* a-Te0.39Ge0.36Sb0.19Se0.06: ML-r²SCAN+rVV10 (remark: a learned potential made the glass) formation energy 0.1 eV/atom
* a-Ta0.65Zn0.2La0.15O2.05: ML-r²SCAN+rVV10 (remark: a learned potential made the glass) formation energy -3.0 eV/atom